Estimates for ideal, clean interfaces

{"formula": "P63/mmc Re(10-10) on P4/mmm TaRu(111)", "xc": "surrogate r²SCAN+rVV10", "work of separation [J/m²]": 4.75}
{"formula": "Fm-3m Co2FeAl(100) on P-43m Cu3TaS4(110)", "xc": "surrogate r²SCAN+rVV10", "remark": "this method failed a lab check: work of separation", "work of separation [J/m²]": 1.95}
{"formula": "film of Bi(0001) on CuAl2(101)", "xc": "surrogate r²SCAN+rVV10", "work of separation [J/m²]": 0.76}
{"formula": "film of V3S(101) on TlI(010)", "xc": "surrogate r²SCAN+rVV10", "remark": "this method failed a lab check: work of separation", "work of separation [J/m²]": 0.97}
{"formula": "film of UO3(100) on SrHfO3(010)", "xc": "surrogate r²SCAN+rVV10", "work of separation [J/m²]": 1.54}
{"formula": "film of LuRh2(111) on Pb(111)", "xc": "surrogate r²SCAN+rVV10", "work of separation [J/m²]": 2.45}
{"formula": "film of Ta2Ni(110) on HfB2(0001)", "xc": "surrogate r²SCAN+rVV10", "work of separation [J/m²]": 7.46}
{"formula": "film of Zn2PN3(100) on Sr2Sn(100)", "xc": "surrogate r²SCAN+rVV10", "work of separation [J/m²]": 1.44}
{"formula": "film of MgB2(10-10) on AlGaN2(100) [wurtzite (11-20)]", "xc": "surrogate r²SCAN+rVV10", "remark": "this method failed a lab check: work of separation", "work of separation [J/m²]": 2.68}
{"formula": "film of IrGe(001) on Ti3B4(001)", "xc": "surrogate r²SCAN+rVV10", "work of separation [J/m²]": 3.91}
{"formula": "film of CoSi(100) on SrTl(100)", "xc": "surrogate r²SCAN+rVV10", "work of separation [J/m²]": 2.04}
{"formula": "I41/a SrMoO4(001) on I-42d CuBSe2(101)", "xc": "surrogate r²SCAN+rVV10", "work of separation [J/m²]": 0.66}
{"formula": "film of SrCaGe(001) on RbHoSe2(11-20)", "xc": "surrogate r²SCAN+rVV10", "work of separation [J/m²]": 0.84}
{"formula": "film of HfSi2(010) on TmN(100)", "xc": "surrogate r²SCAN+rVV10", "remark": "this method failed a lab check: work of separation", "work of separation [J/m²]": 2.32}
{"formula": "Fm-3m VH2(111) on Im-3m V(110)", "xc": "surrogate r²SCAN+rVV10", "work of separation [J/m²]": 4.38}
{"formula": "film of Ti4O5(001) on TiW(100) [bcc (100)]", "xc": "surrogate r²SCAN+rVV10", "work of separation [J/m²]": 3.24}
{"formula": "film of Sr4As2O(001) on BaTe3(001)", "xc": "surrogate r²SCAN+rVV10", "work of separation [J/m²]": 0.74}
{"formula": "film of NdS(100) on Nb5B6(010)", "xc": "surrogate r²SCAN+rVV10", "work of separation [J/m²]": 2.25}
{"formula": "film of RuO2(101) on Ta2N(0001)", "xc": "surrogate r²SCAN+rVV10", "work of separation [J/m²]": 5.92}
{"formula": "film of PtCoO2(0001) on Ca2PI(0001)", "xc": "surrogate r²SCAN+rVV10", "remark": "this method failed a lab check: work of separation", "work of separation [J/m²]": 1.27}
{"formula": "film of NbTe4(100) on TbTe(100)", "xc": "surrogate r²SCAN+rVV10", "work of separation [J/m²]": 0.85}
{"formula": "film of YPt3(110) on MoB2(10-14)", "xc": "surrogate r²SCAN+rVV10", "work of separation [J/m²]": 4.2}
{"formula": "film of Nb2AlC(0001) on Rb2PtCl6(111)", "xc": "surrogate r²SCAN+rVV10", "remark": "this method failed a lab check: work of separation", "work of separation [J/m²]": 2.12}
{"formula": "film of Li2O(111) on BP(111)B", "xc": "surrogate r²SCAN+rVV10", "work of separation [J/m²]": 1.31}
{"formula": "Rh(111)/TaC(110) (rock salt type) stack", "xc": "surrogate r²SCAN+rVV10", "remark": "this method has passed no lab check, and failed one on pairs that react", "work of separation [J/m²]": 5.27}
{"formula": "Ca(111)/ZrO2(101) (tetragonal zirconia structure) stack", "xc": "surrogate r²SCAN+rVV10", "remark": "this method failed a lab check: a work of adhesion's change between two substrates", "work of separation [J/m²]": 1.07}
{"formula": "film of Tl2O(0001) on InF3(0001)", "xc": "surrogate r²SCAN+rVV10", "work of separation [J/m²]": 0.39}
{"formula": "film of Mo2GaC(0001) on AlNbO4(001)", "xc": "surrogate r²SCAN+rVV10", "remark": "this method failed a lab check: work of separation", "work of separation [J/m²]": 1.98}
{"formula": "film of Ti5Si3(10-10) on AlSb(110)", "xc": "surrogate r²SCAN+rVV10", "remark": "this method failed a lab check: work of separation", "work of separation [J/m²]": 2.23}
{"formula": "CoAl(110)/Y-terminated YB2(0001) (aluminium diboride type) stack", "xc": "surrogate r²SCAN+rVV10", "remark": "this method has passed no lab check, and failed one on pairs that react", "work of separation [J/m²]": 3.12}
{"formula": "film of BeO(11-20) on Y6WO12(10-11)", "xc": "surrogate r²SCAN+rVV10", "work of separation [J/m²]": 1.5}
{"formula": "film of Sr3GeO(100) on Sc2S3(001)", "xc": "surrogate r²SCAN+rVV10", "work of separation [J/m²]": 1.47}